Compound  Space group  Case  Theory  Result
BaLi<sub>2</sub>PuSi<sub>3</sub>Ni<sub>4</sub>O<sub>16</sub>  C2/c, no. 15  temperature: 300 K  ML-r2SCAN+U  κ<sub>lat</sub> without phonon-isotope scattering 3.8 W/m-K
YSb<sub>3</sub>Se<sub>6</sub>  P2<sub>1</sub>/m, no. 11  temperature: 300  ML-r2SCAN+rVV10  isotopically pure average lattice thermal conductivity at 300 K (r2SCAN, BTE) 1.08 W/m-K
LiScTi3GaS2O13  P-1  at 300 K  ML-r2SCAN+U  κ<sub>lat</sub> without phonon-isotope scattering 3.4 W/m-K
Ba<sub>2</sub>CuPO  P2<sub>1</sub>/m, no. 11  temperature: 300 K  ML-DFT-r2SCAN  κ<sub>lat</sub> without phonon-isotope scattering 2.43 W/m-K
Sr3Zn3Te2O12  Ia-3d  at 300 K  ML-DFT-r2SCAN  κ<sub>lat</sub> without phonon-isotope scattering 5.7 W/m-K
Y<sub>2</sub>CdGa<sub>6</sub>S<sub>12</sub>  Cm, no. 8  temperature: 300 K  ML-r2SCAN+rVV10  κ<sub>lat</sub> without phonon-isotope scattering 1.34 W/m-K
ScSbO<sub>4</sub>  P2<sub>1</sub>2<sub>1</sub>2, no. 18  -  ML-DFT-r2SCAN  isotopically pure average lattice thermal conductivity at 300 K (r2SCAN, BTE) 15.8 W/m-K
SrMgMn(PO<sub>4</sub>)<sub>2</sub>  P-1, no. 2  temperature: 300 K  ML-r2SCAN+U  κ<sub>lat</sub> without phonon-isotope scattering 1.92 W/m-K
Dy<sub>2</sub>MgTiO<sub>6</sub>  P2<sub>1</sub>/c, no. 14  temperature: 300 K  ML-DFT-r2SCAN  κ<sub>lat</sub> without phonon-isotope scattering 5.2 W/m-K
CaThV<sub>2</sub>O<sub>8</sub>  I-4m2, no. 119  temperature: 300 K  ML-DFT-r2SCAN  κ<sub>lat</sub> without phonon-isotope scattering 4.9 W/m-K
BaSnS2  Pm  at 300 K  ML-DFT-r2SCAN  κ<sub>lat</sub> without phonon-isotope scattering 2.08 W/m-K
ZnCrO2  Pna21  at 300 K  ML-DFT-r2SCAN  κ<sub>lat</sub> without phonon-isotope scattering 13.9 W/m-K
lithium iron(III) oxide  R-3m, no. 166  temperature: 300 K  ML-r2SCAN+U  κ<sub>lat</sub> without phonon-isotope scattering 7.4 W/m-K
Al<sub>5</sub>In<sub>5</sub>Br<sub>2</sub>O<sub>10</sub>  Pmn2<sub>1</sub>, no. 31  temperature: 300 K  ML-DFT-r2SCAN  κ<sub>lat</sub> without phonon-isotope scattering 2.86 W/m-K
Li2CdZn3Ga2Se8  P1  at 300 K  ML-DFT-r2SCAN  κ<sub>lat</sub> without phonon-isotope scattering 5.8 W/m-K
RbGa<sub>2</sub>SiBiS<sub>7</sub>  P1, no. 1  temperature: 300 K  ML-r2SCAN+rVV10  κ<sub>lat</sub> without phonon-isotope scattering 0.64 W/m-K
Y5ZnIrO11  R3c, no. 161  300 K  ML-DFT-r2SCAN  κ<sub>lat</sub> without phonon-isotope scattering 2.20 W/m-K
Na<sub>2</sub>PbGe<sub>2</sub>O<sub>6</sub>  C2/m, no. 12  -  ML-DFT-r2SCAN  isotopically pure average lattice thermal conductivity at 300 K (r2SCAN, BTE) 2.19 W/m-K
lead zirconium oxide  I4/m, no. 87  temperature: 300  ML-DFT-r2SCAN  isotopically pure average lattice thermal conductivity at 300 K (r2SCAN, BTE) 1.67 W/m-K
HgC3NH4Br2  P-1  at 300 K  ML-DFT-r2SCAN  κ<sub>lat</sub> without phonon-isotope scattering 0.79 W/m-K
Ca2TaNbO4  Pm  -  ML-DFT-r2SCAN  isotopically pure average lattice thermal conductivity at 300 K (r2SCAN, BTE) 12.5 W/m-K
NaZn<sub>2</sub>GaTe<sub>4</sub>  I-4, no. 82  temperature: 300  ML-DFT-r2SCAN  isotopically pure average lattice thermal conductivity at 300 K (r2SCAN, BTE) 2.28 W/m-K
caesium sulphide  Fm-3m, no. 225  temperature: 300 K  ML-DFT-r2SCAN  κ<sub>lat</sub> without phonon-isotope scattering 1.71 W/m-K
Hg<sub>2</sub>Cd<sub>3</sub>Se<sub>3</sub>S<sub>2</sub>  C222, no. 21  temperature: 300 K  ML-DFT-r2SCAN  κ<sub>lat</sub> without phonon-isotope scattering 0.72 W/m-K
ZrMo<sub>3</sub>O<sub>8</sub>  P3m1, no. 156  temperature: 300 K  ML-DFT-r2SCAN  κ<sub>lat</sub> without phonon-isotope scattering 12.9 W/m-K
MgZnSi<sub>2</sub>As<sub>4</sub>  P-1, no. 2  -  ML-DFT-r2SCAN  isotopically pure average lattice thermal conductivity at 300 K (r2SCAN, BTE) 12.1 W/m-K
YTiSiSNO<sub>3</sub>  I4/mmm, no. 139  temperature: 300 K  ML-DFT-r2SCAN  κ<sub>lat</sub> without phonon-isotope scattering 6.5 W/m-K
K<sub>3</sub>ThCl<sub>7</sub>  Cm, no. 8  temperature: 300  ML-r2SCAN+rVV10  isotopically pure average lattice thermal conductivity at 300 K (r2SCAN, BTE) 0.48 W/m-K
Cs<sub>4</sub>MnF<sub>6</sub>  R-3c, no. 167  temperature: 300  ML-DFT-r2SCAN  isotopically pure average lattice thermal conductivity at 300 K (r2SCAN, BTE) 0.71 W/m-K
Er<sub>2</sub>HfSe<sub>5</sub>  C2/m, no. 12  temperature: 300  ML-r2SCAN+rVV10  isotopically pure average lattice thermal conductivity at 300 K (r2SCAN, BTE) 3.3 W/m-K
Pt<sub>3</sub>GeS<sub>8</sub>  P2/m, no. 10  temperature: 300  ML-DFT-r2SCAN  isotopically pure average lattice thermal conductivity at 300 K (r2SCAN, BTE) 36 W/m-K
MgAlSnCl<sub>4</sub>F<sub>5</sub>  Pc, no. 7  temperature: 300 K  ML-DFT-r2SCAN  κ<sub>lat</sub> without phonon-isotope scattering 1.78 W/m-K